Sc₂Ag₂Te₂AsP (P4/mbm) by ML-DFT-r2SCAN => shear modulus of elasticity 29.6 GPa
Ta₇Nb₇Ga₂₄ intermetallic (I4₁md) by ML-DFT-r2SCAN => shear modulus of elasticity 91 GPa